Crystal	Symmetry	Case	Method	Remark	Result
MgCa(O2)2	C2	(100) surface, from the bulk band edges	ML-r²SCAN	-	ionization potential 5.69 eV
AlAs/ZnS0.125Se0.875 on Si(110)	-	-	ML-HSE06 + SOC	this method failed a lab check	electron barrier from the first layer into the second 0.15 eV
Ba$_2$TeS	P6$_3$/mmc, no. 194	for T = 300 K	ML-r2SCAN+rVV10	-	isotopically pure lattice thermal conductivity 2.83 W/(m K)
Pd3Tc on amorphous HfO2	-	-	ML-r²SCAN	a learned potential made the glass; this method failed a lab check	effective work function 4.61 eV
Sr4ScO5	C2/m	-	ML-r²SCAN	-	predicted band gap 0.00 eV
Zn$_x$Cd$_{1-x}$Se (x = 0.6875)/Zn$_x$Cd$_{1-x}$S (x = 0.3125), pseudomorphic on GaAs(001)	-	-	ML-HSE06 + SOC	this method failed a lab check	hole barrier from the first layer into the second 0.70 eV
Zr6VBi2	P-62m	-	ML-r²SCAN	-	plasma frequency 1.76 eV
Au host with Fe solute at T = 600 K	-	-	ML-r²SCAN	-	free energy of segregation to grain boundaries -0.10 eV
amorphous Sn82Ga12Fe6 oxide	-	-	ML-r²SCAN	a learned potential made the glass	static dielectric constant 14.4
InAl$_3$Sb$_4$	P-43m, no. 215	Si$_{\mathrm{Al}}$, at the allowed chemical potentials that minimize its formation energy	ML-r2SCAN+rVV10 with HSE06 band edges	further charges may be stable	formation energy with Fermi level in mid gap 0.86 eV
FrRu(SO4)2	C2/m	-	ML-r²SCAN	-	static dielectric constant 6.9
LiAg$_2$F$_6$	C2/c, no. 15	neutral V$_{\mathrm{F}}$, F-rich	ML-r²SCAN	-	formation energy 1.57 eV
amorphous P$_{0.12}$Se$_{0.7}$S$_{0.18}$	-	-	ML-r2SCAN+rVV10	a learned potential made the glass	formation energy 0.06 eV/atom
monoclinic Pd$_5$B$_2$ (100)/tetragonal AlInP$_2$ (112) [zincblende (110)] Schottky contact	-	-	ML-r2SCAN+rVV10 with HSE06 band edges	this method failed a lab check	electron barrier 1.16 eV
Ba$_3$BiAs	Pnma, no. 62	-	ML-HSE	-	predicted band gap 1.16 eV
Sc$_4$Ru$_5$In	P4/mmm, no. 123	-	ML-r²SCAN	-	plasma frequency 5.88 eV
Mg3Te4O11	R3m	temperature: 300	ML-r²SCAN	-	mean lattice thermal conductivity with one isotope of each element at 300 K by the Boltzmann equation in r2SCAN 2.46 W/(m K)
Ba2Ga2GeO7	P-1	-	ML-r²SCAN	-	static dielectric constant 9.3
GeAs$_2$O$_7$	P-1, no. 2	-	ML-HSE	-	predicted band gap 4.78 eV
Ca2Al3Ga	R-3m	-	ML-r²SCAN	-	formation energy -0.39 eV per atom
Mo	Im-3m	dilute Ag solute	ML-r²SCAN	-	heat of solution from its element 1.98 eV
Ir$_2$FeSi(110) surface	Fm-3m, no. 225	-	ML-r²SCAN	-	work function 5.02 eV
ML titanium trisulfide on a rhodium (111) electrode	-	-	ML-r2SCAN+rVV10 with HSE06 band edges	this method failed a lab check	electron barrier 0.21 eV
amorphous Mg$_{0.5}$Si$_{0.35}$Ge$_{0.15}$O$_{1.5}$	-	-	ML-r2SCAN+rVV10	a learned potential made the glass	density 3.13 g/cm³
amorphous La$_{0.5}$Hf$_{0.27}$Pb$_{0.21}$Si$_{0.02}$O$_{1.54}$	-	-	ML-r2SCAN+rVV10	a learned potential made the glass	formation energy -3.29 eV/atom
Cr3Zn	P63/mmc	(10-11) surface	ML-r²SCAN	-	surface energy 1.98 J/m²
Y$_8$C$_3$OBi$_4$	R-3m, no. 166	-	ML-r²SCAN	-	shear modulus 43.0 GPa
Zn$_x$Cd$_{1-x}$Se (x = 0.1875)/In$_{0.625}$Al$_{0.375}$As$_{0.9375}$P$_{0.0625}$, pseudomorphic on MgSe(110)	-	-	ML-HSE06 + SOC	this method failed a lab check	electron barrier from the first layer into the second 0.31 eV
Zn$_5$SeS$_4$	P3, no. 143	-	an ML model of an optimally tuned hybrid with spin-orbit coupling	-	predicted band gap 3.58 eV
La2Mg3Hg3As6	P2/m	-	ML-r2SCAN+rVV10	-	mean lattice thermal conductivity with one isotope of each element at 300 K by the Boltzmann equation in r2SCAN 0.86 W/(m K)
Rb$_2$W$_3$O$_8$F$_4$(100) surface	C2, no. 5	-	ML-r2SCAN+rVV10	-	ionization potential 6.96 eV
Ba8Nb2InFeO16	P21/c	-	ML-r2SCAN+U	-	predicted band gap 2.77 eV